Machine-learning estimates, not calculations

| crystal | system | theory | remark | energy of the +2/+1 transition above the valence band top [eV] |
|---|---|---|---|---|
| monoclinic HfO2 | nearest-neighbor pair of a Na_i interstitial and a Na atom occupying a Hf site | ML-estimated HSE06 | shallow levels aren't counted | 0.38 |